Machine-learning estimates, not calculations

ML-estimated HSE06 run on 4H-SiC, fluorine interstitial beside a cobalt atom occupying a silicon site finished: pair binding energy (Co_Si(-2) + F_i(-1) → Co_Si–F_i(-3)) = -0.5 eV
ML-HSE06 run on InGaZnO4 in P2/m, Al in place of one In atom next to K at a Zn site, an ordered alloy finished: complex binding energy, Al_In(0) + K_Zn(+1) → Al_In–K_Zn(+1) = 0.65 eV
ML-estimated HSE06 run on zinc-blende ZnS in F-43m, Ca substituting for Zn directly beside a single Fe interstitial finished: complex binding energy for total charge +1 = 0.18 eV
ML-estimated HSE06 run on silicon, S on the Si sublattice and the K_i defect on neighbouring sites finished: binding energy of the complex formed via S_Si(+1) + K_i(+1) → S_Si–K_i(+2) = -0.06 eV
ML-predicted HSE06 run on wurtzite GaN, beryllium atom occupying a gallium site next to tungsten on the gallium site finished: binding energy of the complex formed via Be_Ga(-1) + W_Ga(+1) → Be_Ga–W_Ga(0) = 0.59 eV
surrogate HSE06 run on germanium, Bi_Ge-O_i pair finished: pair binding energy for a Fermi level at mid-gap = 0.01 eV
surrogate HSE06 run on HfZrO4 in Pc, one Ge atom in place of a host Zr atom in the first coordination shell of Ti at a site normally held by Hf, an ordered alloy finished: binding energy in the neutral charge state = 0.23 eV
ML-predicted HSE06 run on tetragonal SrTiO3 in I4/mcm, complex of Ta on the Sr sublattice and the Na_i defect at nearest-neighbour separation finished: binding energy for E_F pinned at mid-gap = 0.13 eV
ML-HSE06 run on monoclinic HfO2 in P21/c, Re_Hf substitution paired with a S_O substitution finished: reaction energy gain for Re_Hf(+1) + S_O(0) → Re_Hf–S_O(+1) = 0.6 eV
ML-predicted HSE06 run on w-AlN, complex of germanium in place of one aluminum atom and a Cr_i interstitial finished: binding energy of the complex formed via Ge_Al(+1) + Cr_i(0) → Ge_Al–Cr_i(+1) = 0.37 eV
ML-estimated HSE06 run on m-ZrO2, complex of the Cu_i defect and Si occupying one Zr site at nearest-neighbour separation finished: binding energy for Si_Zr(0) + Cu_i(+2) → Si_Zr–Cu_i(+2) = 1.07 eV
ML-HSE06 run on zinc-blende InP in F-43m, nearest-neighbour configuration of Ti at a site normally held by In and a vacancy left by a missing In atom finished: reaction energy gain for Ti_In(+1) + v_In(-3) → Ti_In–v_In(-2) = 1.06 eV
surrogate HSE06 run on cubic CeO2, Ce on O's site next to Zr on Ce's site finished: binding energy (positive if they attract) (Fermi level at mid-gap) = 1.09 eV
ML-predicted HSE06 run on h-BN, N substituting for B and Br at a site normally held by N side by side finished: charge-neutral pair binding energy = 2.97 eV
ML-predicted HSE06 run on α-quartz GeO2, P substituting for O and the Cr_i defect on neighbouring sites finished: binding energy (positive if they attract) (P_O(-1) + Cr_i(+1) → P_O–Cr_i(0)) = 1.76 eV
ML-HSE06 run on alpha-Al2O3 in R-3c, Ta substituting for Al directly beside C on the O sublattice finished: pair binding energy at total charge +8 = -3.5 eV
ML-HSE06 run on monoclinic Ga2O3, complex of a Sc atom occupying a Ga site and Ta on the Ga site finished: reaction energy gain for Sc_Ga(0) + Ta_Ga(0) → Sc_Ga–Ta_Ga(0) = 0.15 eV
ML-HSE06 run on In0.5Ga0.5As, with In and Ga in alternate (001) planes (the real alloy is mostly random), extra, interstitial O atom beside a Sc_Ga substitution finished: complex binding energy with E_F at the valence band's top = 0.31 eV
ML-predicted HSE06 run on zircon, ZrSiO4, nearest-neighbor pair of a potassium interstitial and substitutional tantalum on the zirconium sublattice finished: energy released by the reaction Ta_Zr(+1) + K_i(+1) → Ta_Zr–K_i(+2) = -0.21 eV
ML-predicted HSE06 run on anatase TiO2, P at a site normally held by Ti next to the Na interstitial finished: stabilization energy of the pair in P_Ti(+1) + Na_i(+1) → P_Ti–Na_i(+2) = 0.19 eV